Rough figures, taken from calculations and perturbed at random.

Here the valence band step from LaOCl to ZnPS3 for LaOCl on ZnPS3 (remark: this method failed a lab check: barrier for holes) is given by approximate r2SCAN+rVV10 with HSE06 band edges as 1.22 eV.
For the charge-state transition level (2+/1+) referenced to the VBM for the Ta_{Hf}–Si_{Hf} center in HfO2 (Pca21, #29), the approximate hybrid DFT (HSE06) value is 1.3 eV.
The donor ionization energy (1+/0) for Ba on Hf's site in monoclinic HfO2 (P21/c) (remark: the host may rearrange around Ba_Hf(+1); a lower state of Ba_Hf(+1) may be missing; the host may rearrange around Ba_Hf(0)), according to approximate hybrid DFT (HSE06), is 5.24 eV.
For a system consisting of the Vac_{Mg}–Li_{Mg} center in rock-salt MgO, the approximate PBE0 pairing energy (isolated defects minus complex) for (Li_{Mg}-Vac_{Mg})[0] from Li_{Mg}[0] + Vac_{Mg}[0] is 1.18 eV.
Next is hexagonal WS2(0001) covered by tetragonal HfO2(101), where approximate r2SCAN+rVV10 with HSE06 band edges puts the conduction band step from WS2 to HfO2 at about 2.15 eV.
The pairing energy (isolated defects minus complex) for (As_{Si}-vanadium_{Si})[1+] from As_{Si}[1+] + vanadium_{Si}[0] for As on Si's site next to vanadium (V, which isn't a vacancy) on Si's site in 4H-SiC (P63mc), according to approximate DFT (r2SCAN), is -0.2 eV.
The approximate hybrid DFT (HSE06) prediction for the charge-state transition level (0/1-) under the CBM of the Vac_{Ge}–P_{Si} center in zinc-blende SiGe (an ordered alloy) (remark: P_Si–v_Ge(0) can rearrange into a lower defect; P_Si–v_Ge(-1) can rearrange into a lower defect) is about 0.80 eV.
